* YRh4B4 (P42/nmc), B migration by the vacancy mechanism, path: the easiest: ML-r2SCAN on a learned potential's paths migration energy 1.69 eV
* hexagonal BaBeSi (P63/mmc), migration of the beryllium vacancy, path: the easiest: ML-r2SCAN on a learned potential's paths migration energy 1.67 eV
* orthorhombic YNiGa4 (Cmcm), migration of the yttrium vacancy, path: the easiest: ML-r2SCAN on a learned potential's paths migration energy 2.39 eV
* monoclinic LiTa3O8 (C2/c), interstitial lithium diffusion, ion charge: 1, path: the easiest: ML-r2SCAN on a learned potential's paths migration energy 0.57 eV